BaSrAl6GaPd3 in C2/m
functional: ML-DFT-r2SCAN
elastic stiffness constant C12: 47 GPa

Sn₂GaCuSr₂ in Pmm2, orthorhombic
functional: ML-DFT-r2SCAN
elastic stiffness constant C12: 22 GPa

SrAuSiAl₂ in Imm2, orthorhombic
functional: ML-DFT-r2SCAN
elastic stiffness constant C12: 41 GPa

Li3TiMn10Al5Sn in P4mm
functional: ML-DFT-r2SCAN
elastic stiffness constant C12: 20 GPa